Machine-learning estimates, not calculations

With ML-r²SCAN+rVV10, we obtain for orthorhombic Ta5B6(010) with a hexagonal Hf(0001) overlayer a work of separation of 5.55 J/m².
With ML-r²SCAN+rVV10, we obtain for trigonal Ag2F(10-10) with an orthorhombic ScSi(010) overlayer a work of separation of 2.65 J/m².
Calculations on Cmcm CrB(010) on Fm-3m Ag(111) with ML-r²SCAN+rVV10 yield a work of separation of 2.64 J/m².
With ML-r²SCAN+rVV10, we obtain for cubic TbHg(100) with an orthorhombic Pd3S(001) overlayer a work of separation of 4.01 J/m².